Output of a DFT surrogate for real and hypothetical materials.

[ML-DFT-r2SCAN] Ir host with Hg solute at T = 450 K: free energy of segregation to grain boundaries = -1.03 eV
[ML-DFT-r2SCAN] Mn solute in hcp Co at 600 K: free energy of segregation to grain boundaries = -0.22 eV